Surrogate-model predictions for real and hypothetical materials (not calculations):

BaMgAgAl (R3m); ML-PBEsol; modulus of elasticity in shear 16.1 GPa
Zr2Ba3Sb3P4At (P3m1, #156); ML-PBEsol + spin-orbit coupling; ρ(300 K) 54 μΩ cm
amorphous 29.7Al2O3-55.1SiO2-15.2La2O3 (mol%); ML-r²SCAN+rVV10 (remark: a learned potential made the glass); mass density (ρ) 3.62 g/cm³
Zn3Hg5S8 (I-4m2, #119); ML-r²SCAN; mean linear CTE at room temperature 5.7 ppm/K
Ga2AgK4SbTe4S4 (P-42m, #111); ML-r²SCAN+rVV10; predicted energy gap 0.73 eV
AuSn4 (001) (Ccce) deposited on AlPO4 (0001) (P3_121); ML-r²SCAN+rVV10 (remark: this method failed a lab check); work of separation 0.87 J/m2
SiGe (110) (F-43m)/SrO (100) (Fm-3m) stack; ML-r²SCAN+rVV10 with HSE06 band edges; valence band discontinuity ΔEv (positive if higher in SiGe) 2.38 eV
AlCo34O2 (P-3m1, #164); ML-r²SCAN; bulk modulus B0 204 GPa